Estimates, from a fitted model

Table. ML-estimated static permittivity.
Sr3CaGe2O8 11
Cs5YW4O16 10
Sr5Ta2Sb2O15 22
Na4Er6W4O23 17
Hf0.87Y0.13O1.943 23
CaFeW3O8 16
BTeBrO3 9
NaNbZnO4 13
CaTi0.4Ge0.6O3 59
Zn4P6ON12 9
KGe2I5 19
Tm2Hf3ZrSeO10 21
MgNiV2O7 9
ZnH4Br2O8 6.6
Ba3V6N8O6 16
CaMg(ZrO3)2 22